Estimates from a network trained on simulations for possibly hypothetical materials.

Calculations on Al3GaSi2Ni3Pt2W (P4mm) with ML-DFT (r2SCAN) yield a smallest eigenvalue of the unscreened plasma frequency tensor of 3.0 eV.